Estimates for ideal, clean interfaces

rhombohedral RbLaS₂(10-14) with an orthorhombic NiGe(101) overlayer | surrogate r2SCAN+rVV10 (remark: this method failed a lab check: work of separation) | work of interfacial separation: 0.93 J/m²
α-W(110) with a monoclinic Pd₅B₂(100) overlayer | surrogate r2SCAN+rVV10 | work of interfacial separation: 4.5 J/m²
rhombohedral Ba₃As₂O₈(0001) with a hexagonal WN(0001) overlayer | surrogate r2SCAN+rVV10 (remark: this method failed a lab check: work of separation) | work of interfacial separation: 0.82 J/m²
P4/nmm InBi(102) on Imm2 Cu2GeTe3(121) | surrogate r2SCAN+rVV10 | work of interfacial separation: 0.61 J/m²
corundum-type Mg₄Nb₂O₉(0001) with a CsCl-type HoHg(110) overlayer | surrogate r2SCAN+rVV10 (remark: this method failed a lab check: work of separation) | work of interfacial separation: 1.55 J/m²
bcc V(100) with a C15 PrMg₂(100) overlayer | surrogate r2SCAN+rVV10 | work of interfacial separation: 2.76 J/m²
C40 NbGe₂(10-10) with a hexagonal Co(0001) overlayer | surrogate r2SCAN+rVV10 | work of interfacial separation: 3.29 J/m²
orthorhombic InS(010) with a trigonal Er₂O₂Se(0001) overlayer | surrogate r2SCAN+rVV10 | work of interfacial separation: 0.91 J/m²